ML estimates:

Within ML-r2SCAN+rVV10, the (10-2) surface of C4H4N4O2Mg (P21/c) is found to have an average surface stress (f_xx + f_yy)/2 (positive in tension) of 0.15 N/m.

In2BV3O12(10-11) (P6_3/m, no. 176) was studied in ML-DFT (r2SCAN), where its average surface stress (f_xx + f_yy)/2 (positive in tension) equals 0.51 N/m.

NiCoO(001) (Pnma, no. 62) was studied in ML-DFT (r2SCAN), where its average surface stress (f_xx + f_yy)/2 (positive in tension) equals 0.75 N/m.

Nb2Ni(101) (I4/mcm, no. 140) was studied in ML-DFT (r2SCAN), where its average surface stress (f_xx + f_yy)/2 (positive in tension) equals 2.53 N/m.